Na$_{2}$BaSnS$_{4}$ in R$\bar{3}$; ML-r²SCAN; ion-clamped dielectric constant: 4.12
AlAs0.8125P0.1875/In0.8125Al0.1875As on GaAs(001); ML-HSE06 + SOC (remark: this method failed a lab check); ΔE$_{c}$ (In$_{0.8125}$Al$_{0.1875}$As relative to AlAs$_{0.8125}$P$_{0.1875}$): -0.37 eV
K$_{6}$Ca$_{3}$Cr$_{9}$Mo$_{2}$O$_{22}$ in P$\bar{3}$; ML-r²SCAN+U (remark: without LO-TO splitting); highest Γ-point phonon frequency: 755 1/cm
sodium hydride (100)/gadolinium oxide (110) interface, lattice match 2; ML-r²SCAN+rVV10 with HSE06 band edges (remark: 4f levels left out); ΔE$_{v}$ (NaH relative to Gd$_{2}$O$_{3}$): 0.73 eV
CuAu$_{2}$Ta in Fm$\bar{3}$m, (110)-oriented surface; an ML model of the study of adsorption in HSE06 (starting from r²SCAN+rVV10's structures); HSE06-calculated hydrogen adsorption energy ΔE_H: -0.62 eV
NaLiB2C2 in P63/mmc; ML-r²SCAN; hole effective mass: 0.58 mₑ
In$_{3}$Rh in Pm$\bar{3}$n, (111)-oriented surface; ML-PBEsol; surface energy per unit area: 0.82 J/m2
Im-3m K(100) on Fm-3m CaS(100); ML-r²SCAN+rVV10 with HSE06 band edges (remark: this method failed a lab check); n-type SBH: 0.19 eV